A fitted model's guesses for known or invented materials.

| Crystal | Functional | Remark | Electron barrier [eV] |
|---|---|---|---|
| film of NbN(10-10) (P-6m2) on NaYS2(0001) (R-3m), lattice match 2 | ML-r2SCAN+rVV10 with HSE06 band edges | this method failed a lab check | 2.95 |
| Pm-3m TbMg(110) on Pnna BiTaO4(010) | ML-r2SCAN+rVV10 with HSE06 band edges | this method failed a lab check; 4f levels left out | 0.60 |
| film of Ag2F(10-10) (P-3m1) on GaAs(110) (F-43m) | ML-r2SCAN+rVV10 with HSE06 band edges | this method failed a lab check | 1.12 |
| Fm-3m Ag(100) on R-3c GaF3(01-12) | ML-r2SCAN+rVV10 with HSE06 band edges | this method failed a lab check | 0.39 |
| film of ZrRh3(100) (Pm-3m) on La2O3(110) (Ia-3) | ML-r2SCAN+rVV10 with HSE06 band edges | this method failed a lab check | 1.30 |
| film of Y3Ge4(001) (Cmcm) on MgGeAs2(110) (I-42d), lattice match 2 | ML-r2SCAN+rVV10 with HSE06 band edges | this method failed a lab check | 0.71 |
| film of CoPt(101) (P4/mmm) on Ag2SiS3(001) (P2_1/c) | ML-r2SCAN+rVV10 with HSE06 band edges | this method failed a lab check | 1.14 |
| film of Pt(110) (Fm-3m) on YN(100) (Fm-3m) | ML-r2SCAN+rVV10 with HSE06 band edges | this method failed a lab check | 0.14 |
| film of Cu(111) (Fm-3m) on InGaAs2(100) (P-4m2) [zincblende (110)] | ML-r2SCAN+rVV10 with HSE06 band edges | this method failed a lab check | -0.03 |
| I4/mmm In(110) on R-3c AlF3(0001) | ML-r2SCAN+rVV10 with HSE06 band edges | this method failed a lab check | 2.25 |
| Fm-3m ZrB12(100) on I-42d SiO2(110) | ML-r2SCAN+rVV10 with HSE06 band edges | this method failed a lab check | 3.17 |
| P213 CoSi(100) on Pm-3m TlBr(110) | ML-r2SCAN+rVV10 with HSE06 band edges | this method failed a lab check | 0.13 |
| film of Sc(110) (Im-3m) on BaSnO3(110) (Pm-3m) | ML-r2SCAN+rVV10 with HSE06 band edges | this method failed a lab check | -0.85 |
| film of Au(100) (Fm-3m) on AlP(110) (F-43m) | ML-r2SCAN+rVV10 with HSE06 band edges | this method failed a lab check | 0.93 |
| film of PrPt2(111) (Fd-3m) on InGa3N4(010) (Cm) [wurtzite (11-20)] | ML-r2SCAN+rVV10 with HSE06 band edges | this method failed a lab check; 4f levels left out | 0.55 |
| P63/mmc C(0001) on P63/mmc InGaO3(0001) | ML-r2SCAN+rVV10 with HSE06 band edges | this method failed a lab check | -0.03 |
| P-62m Yb3Si5(10-10) on Fm-3m ZrO2(111) | ML-r2SCAN+rVV10 with HSE06 band edges | this method failed a lab check | 0.92 |
| Fm-3m Ir(110) on P4/nmm NdSF(001) | ML-r2SCAN+rVV10 with HSE06 band edges | this method failed a lab check; 4f levels left out | -0.02 |
| film of CoSi2(111) (Fm-3m) on SrCaSi(100) (Pnma) | ML-r2SCAN+rVV10 with HSE06 band edges | this method failed a lab check | 0.64 |
| film of RhTe(10-10) (P6_3/mmc) on ZnPtF6(12-32) (R-3), lattice match 2 | ML-r2SCAN+rVV10 with HSE06 band edges | this method failed a lab check | 0.82 |
| film of Ag(100) (Fm-3m) on Cs2P3(001) (Fmmm) | ML-r2SCAN+rVV10 with HSE06 band edges | this method failed a lab check | 1.38 |
| Pm-3m TmMg(110) on P4mm PbTiO3(100) | ML-r2SCAN+rVV10 with HSE06 band edges | this method failed a lab check; 4f levels left out | 0.16 |
| film of BaAg5(0001) (P6/mmm) on LaCuOSe(100) (P4/nmm) | ML-r2SCAN+rVV10 with HSE06 band edges | this method failed a lab check | 1.43 |
| I4/mmm ZrH2(101) on P213 FeSi(110) | ML-r2SCAN+rVV10 with HSE06 band edges | this method failed a lab check | 0.73 |
| Fm-3m Pd(100) on P-3m1 Sm2O2S(01-11) | ML-r2SCAN+rVV10 with HSE06 band edges | this method failed a lab check; 4f levels left out | 1.93 |
| Fd-3m ScNi2(111) on P-4m2 AlInP2(001) [zincblende (100)] | ML-r2SCAN+rVV10 with HSE06 band edges | this method failed a lab check | 0.92 |
| film of MoP(10-11) (P-6m2) on ZnF2(110) (P4_2/mnm) | ML-r2SCAN+rVV10 with HSE06 band edges | this method failed a lab check | 1.42 |
| film of SrNb4O6(001) (P4/mmm) on InGaP2(100) (P-4m2) [zincblende (110)] | ML-r2SCAN+rVV10 with HSE06 band edges | this method failed a lab check | 0.75 |
| film of Pt(111) (Fm-3m) on CaSe(100) (Fm-3m) | ML-r2SCAN+rVV10 with HSE06 band edges | this method failed a lab check | 1.29 |
| Pbcn Mo2C(101) on F-43m AlSb(111)B | ML-r2SCAN+rVV10 with HSE06 band edges | this method failed a lab check | 1.03 |
| film of CuAu(001) (P4/mmm) on OsSb2(101) (Pnnm) | ML-r2SCAN+rVV10 with HSE06 band edges | this method failed a lab check | 0.54 |
| film of TbZn(100) (Pm-3m) on PbTi3O7(100) (P2_1/m), lattice match 2 | ML-r2SCAN+rVV10 with HSE06 band edges | this method failed a lab check; 4f levels left out | 0.34 |